ML-r2SCAN+rVV10 with HSE06 band edges predicts that NiCl2(0001) [R-3m] with a BN(110) [F-43m] overlayer has a valence band discontinuity ΔE_v (positive if higher in BN) of 0.3 eV.
ML-r2SCAN+rVV10 with HSE06 band edges predicts that I-42d ZnSnSb2(110) on C2/m AlNbO4(20-1), fit 3 has a valence band discontinuity ΔE_v (positive if higher in ZnSnSb2) of 2.8 eV.
ML-r2SCAN+rVV10 with HSE06 band edges predicts that R-3c LaAlO3(01-12) on C2/c YNbO4(22-1) has a valence band discontinuity ΔE_v (positive if higher in LaAlO3) of 1.4 eV.
ML-r2SCAN+rVV10 with HSE06 band edges predicts that P3221 SiO2(10-10) on Pnma BaCO3(001), fit 3 has a valence band discontinuity ΔE_v (positive if higher in SiO2) of -0.9 eV.
ML-r2SCAN+rVV10 with HSE06 band edges gives MnPS3(001) [C2/m] with a SrTiO3(100) [Pm-3m] overlayer a valence band discontinuity ΔE_v (positive if higher in SrTiO3) of 0.5 eV.
ML-r2SCAN+rVV10 with HSE06 band edges predicts that TiO2(100) [P4_2/mnm] with a Ca3WO6(001) [P2_1/c] overlayer has a valence band discontinuity ΔE_v (positive if higher in Ca3WO6) of -0.6 eV.
ML-r2SCAN+rVV10 with HSE06 band edges gives InSe(0001) [R3m] with an AgGaS2(101) [I-42d] overlayer a valence band discontinuity ΔE_v (positive if higher in AgGaS2) of -0.2 eV.
ML-r2SCAN+rVV10 with HSE06 band edges predicts that R3m InSe(0001) on I41/a CaMoO4(101), fit 2 has a valence band discontinuity ΔE_v (positive if higher in InSe) of 1.4 eV.
ML-r2SCAN+rVV10 with HSE06 band edges predicts that YNiSb(100) [F-43m] with a RbLuS2(10-11) [R-3m] overlayer has a valence band discontinuity ΔE_v (positive if higher in RbLuS2) of -2.7 eV.
ML-r2SCAN+rVV10 with HSE06 band edges gives P41212 SiO2(001) on Fm-3m BaSe(100) a valence band discontinuity ΔE_v (positive if higher in SiO2) of -3.2 eV.
ML-r2SCAN+rVV10 with HSE06 band edges gives Cu2ZnSiTe4(001) [I-42m] with a PrOI(001) [P4/nmm] overlayer (remark: 4f levels left out) a valence band discontinuity ΔE_v (positive if higher in PrOI) of -2.5 eV.
ML-r2SCAN+rVV10 with HSE06 band edges gives I4/mmm Ba2ZrS4(001) on F-43m CuI(110) a valence band discontinuity ΔE_v (positive if higher in Ba2ZrS4) of -0.8 eV.
ML-r2SCAN+rVV10 with HSE06 band edges gives Fm-3m HfO2(110) on P-3m1 CaMg2Bi2(10-11) a valence band discontinuity ΔE_v (positive if higher in HfO2) of -4.7 eV.
ML-r2SCAN+rVV10 with HSE06 band edges gives R-3m BaSiF6(11-20) on Fm-3m CaF2(110) a valence band discontinuity ΔE_v (positive if higher in BaSiF6) of -0.4 eV.
ML-r2SCAN+rVV10 with HSE06 band edges gives Bi2Se3(0001) [R-3m] with a ZnAs2(100) [P2_1/c] overlayer a valence band discontinuity ΔE_v (positive if higher in ZnAs2) of 1.0 eV.
ML-r2SCAN+rVV10 with HSE06 band edges predicts that Sr3As4(010) [Fdd2] with a CdS(0001)A [P6_3mc] overlayer has a valence band discontinuity ΔE_v (positive if higher in CdS) of -1.4 eV.